Estimates for ideal, clean interfaces

Q: What does surrogate r2SCAN+rVV10 give for Fm-3m Li2Te(110) on Pnma Bi2S3(100)?
A: The ideal work of separation (W_sep) is 0.32 J/m².

Task: estimate the surrogate r2SCAN+rVV10 result for YZn(100) with a ZrAl₃(001) overlayer.
Answer: ideal work of separation (W_sep) 2.72 J/m²

Task: estimate the surrogate r2SCAN+rVV10 result for CuAl₂(211) with a LuMg(100) overlayer.
Answer: ideal work of separation (W_sep) 3 J/m²

Q: What does surrogate r2SCAN+rVV10 give for WSi₂(101) with a NiSb(101̄0) overlayer?
A: The ideal work of separation (W_sep) is 1.43 J/m².

Task: estimate the surrogate r2SCAN+rVV10 result for Pmmn Cu3Al(100) on P63/mmc NiAs(10-10).
Answer: ideal work of separation (W_sep) 1.95 J/m²

Q: What does surrogate r2SCAN+rVV10 give for Co₂FeGa(100) with a Sr₂Nb₅O₉(001) overlayer?
A: The ideal work of separation (W_sep) is 2.6 J/m².

Q: What does surrogate r2SCAN+rVV10 give for YSb(100) with a TmIn₃(100) overlayer?
A: The ideal work of separation (W_sep) is 1.6 J/m².

Q: What does surrogate r2SCAN+rVV10 give for Cmce Ga(111) on P63/mmc C(0001)?
A: The ideal work of separation (W_sep) is 0.37 J/m².

Task: estimate the surrogate r2SCAN+rVV10 result for ScAlO₃(100) with a GaAsO₄(011̄2) overlayer.
Answer: ideal work of separation (W_sep) 1.83 J/m²

Task: estimate the surrogate r2SCAN+rVV10 result for CoCr₂O₄(110) with a BiInO₃(010) overlayer.
Answer: ideal work of separation (W_sep) 2.32 J/m²

Q: What does surrogate r2SCAN+rVV10 give for MnIr(110) with a MnAl(201) overlayer?
A: The ideal work of separation (W_sep) is 3.97 J/m².

Q: What does surrogate r2SCAN+rVV10 give for Pnma PtSi(100) on P-1 Bi4O7(100) (remark: this method failed a lab check: work of separation)?
A: The ideal work of separation (W_sep) is 2.36 J/m².

Q: What does surrogate r2SCAN+rVV10 give for Mg₂Ge(111) with an AlInP₂(100) [zincblende (110)] overlayer?
A: The ideal work of separation (W_sep) is 0.88 J/m².

Q: What does surrogate r2SCAN+rVV10 give for R-3m Ti8C5(01-15) on P63/mmc MgMoN2(10-10) (remark: this method failed a lab check: work of separation)?
A: The ideal work of separation (W_sep) is 4.75 J/m².

Task: estimate the surrogate r2SCAN+rVV10 result for Fe(110) deposited on TaB(111) (remark: this method has passed no lab check, and failed one on pairs that react).
Answer: separation work 4.67 J/m²

Task: estimate the surrogate r2SCAN+rVV10 result for Fm-3m Pd(111) on Immm K2PtS2(001) (remark: this method failed a lab check: work of separation).
Answer: ideal work of separation (W_sep) 0.58 J/m²